Machine-learning estimates, not calculations

{"formula": "La(001)/Ta-ended TaN(0001) (tungsten carbide type) interface", "xc": "ML-predicted r2SCAN+rVV10", "remark": "this method has passed no lab check, and failed one on pairs that react", "work of separation (WoS) [J m-2]": 3}
{"formula": "P6_3/mcm Mn5Ge3(10-10) on a P4/mmm NbIr(101) substrate", "xc": "ML-predicted r2SCAN+rVV10", "work of interfacial separation [J m-2]": 3.5}
{"formula": "R-3m PtCoO2(0001) on a P-3m1 CaZn2As2(0001) substrate", "xc": "ML-predicted r2SCAN+rVV10", "remark": "this method failed a lab check: work of separation", "work of interfacial separation [J m-2]": 3.2}
{"formula": "P4/mmm NbRu(110) on a Pm-3m ScPd3(100) substrate", "xc": "ML-predicted r2SCAN+rVV10", "work of interfacial separation [J m-2]": 4.1}
{"formula": "Fd-3m MgRh2O4(111) on a P6_3/mmc Al5C3N(0001) substrate", "xc": "ML-predicted r2SCAN+rVV10", "work of interfacial separation [J m-2]": 2.2}
{"formula": "P6/mmm AlB2(0001) on a P-3m1 Sb2Te(0001) substrate", "xc": "ML-predicted r2SCAN+rVV10", "work of interfacial separation [J m-2]": 0.6}
{"formula": "Sn(100) on TaN-ended Ta2N(11−21) (ε-Fe2N structure)", "xc": "ML-predicted r2SCAN+rVV10", "remark": "this method has passed no lab check, and failed one on pairs that react", "work of separation (WoS) [J m-2]": 2.4}
{"formula": "Pm-3n V3Si(100) on a Fm-3m Au(110) substrate", "xc": "ML-predicted r2SCAN+rVV10", "work of interfacial separation [J m-2]": 3.5}
{"formula": "P63/mmc LiNbO2(0001) on P63/mmc Na3As(0001)", "xc": "ML-predicted r2SCAN+rVV10", "work of interfacial separation [J m-2]": 1.1}
{"formula": "Pm-3m NdHg(110) on an I4/mmm NbGa3(112) substrate", "xc": "ML-predicted r2SCAN+rVV10", "work of interfacial separation [J m-2]": 2.2}
{"formula": "P21/m Pt6Si5(001) on P42/mbc PdSe(100)", "xc": "ML-predicted r2SCAN+rVV10", "remark": "this method failed a lab check: work of separation", "work of interfacial separation [J m-2]": 2}
{"formula": "P63/mmc Cr2AlC(0001) on P-3m1 AgScSe2(10-12)", "xc": "ML-predicted r2SCAN+rVV10", "remark": "this method failed a lab check: work of separation", "work of interfacial separation [J m-2]": 2.4}
{"formula": "I4/mmm In(110) on Pm-3m CsHgF3(100)", "xc": "ML-predicted r2SCAN+rVV10", "remark": "this method failed a lab check: work of separation", "work of interfacial separation [J m-2]": 1.4}
{"formula": "I4/mmm TaNi2(112) on a Cmcm VB(010) substrate", "xc": "ML-predicted r2SCAN+rVV10", "work of interfacial separation [J m-2]": 5.1}
{"formula": "Fd-3m LaPt2(111) on a C2/m TaSb2(10-1) substrate", "xc": "ML-predicted r2SCAN+rVV10", "work of interfacial separation [J m-2]": 2.3}
{"formula": "I4/mmm TiH2(112) on P63/mmc BaAgP(0001)", "xc": "ML-predicted r2SCAN+rVV10", "remark": "this method failed a lab check: work of separation", "work of interfacial separation [J m-2]": 0.7}
{"formula": "P6_3/mcm Hf5Si3(10-11) on a Fm-3m K2Te(110) substrate", "xc": "ML-predicted r2SCAN+rVV10", "remark": "this method failed a lab check: work of separation", "work of interfacial separation [J m-2]": 1}
{"formula": "P4/mmm FeNi(001) on a Fm-3m RbI(100) substrate", "xc": "ML-predicted r2SCAN+rVV10", "remark": "this method failed a lab check: work of separation", "work of interfacial separation [J m-2]": 0.3}
{"formula": "Pm-3m MgAg(111) on I4mm BaSrTi2O6(110) [perovskite (100)]", "xc": "ML-predicted r2SCAN+rVV10", "remark": "this method failed a lab check: work of separation", "work of interfacial separation [J m-2]": 1.8}
{"formula": "R-3m YOF(01-12) on a Fm-3m Xe(111) substrate", "xc": "ML-predicted r2SCAN+rVV10", "work of interfacial separation [J m-2]": 0.2}
{"formula": "P-4m2 InGaSb2(100) [zincblende (110)] on Pa-3 MgSe2(110)", "xc": "ML-predicted r2SCAN+rVV10", "work of interfacial separation [J m-2]": 0.9}
{"formula": "Fddd TiGe2(001) on P63/mmc Hf(0001)", "xc": "ML-predicted r2SCAN+rVV10", "work of interfacial separation [J m-2]": 3.8}
{"formula": "P63mc AlN(10-10) on R-3m KLaTe2(10-14)", "xc": "ML-predicted r2SCAN+rVV10", "work of interfacial separation [J m-2]": 1.4}
{"formula": "F-43m DyNiSb(110) on a P-3m1 MgCl2(0001) substrate", "xc": "ML-predicted r2SCAN+rVV10", "work of interfacial separation [J m-2]": 0.4}